Estimates, from a fitted model

# ML-estimated volume per atom V₀ [Å³]
Bi3Cs6K4P3: 41.0
Al4CuFe2La: 16.43
AsCs3Se11Ta2 (Cc): 31.2
Zn17Zr2: 15.37
HPt: 8.83
Cs2H9C6S4ClO2: 15.50
BrClHg3Te2: 30.4
AuCsI4 (P2_1/c): 42.5
BeHgSe2: 21.8
BaO8S3 (P4_2/m): 16.40
H3Yb: 9.41
Li2Zn3S4O12: 13.46
Co5NdP3: 12.97
GdO6RbSe2: 17.12
BeCl4K2: 26.0
H2MnSe6Si2: 22.8
Au3RbS2: 26.5
CeCr4InS9: 19.03
Au0.85Si0.15: 16.56
H2K3O10Pd2V: 14.20
Lu2O4Sr: 14.02
BiCa3GaO6: 14.16
KCdH8Pt2C4N18: 11.96
BH8LiN4: 8.32
Ge5Sb2: 23.7
AlCl4InTe: 30.6
NNiSr: 17.15
ErITe: 37.1
AlAs3H6O12: 10.79
Bi3NO10Zn3: 14.08
Hg3Tl2O6: 15.64
LiRhSb3 (Pm-3m): 21.7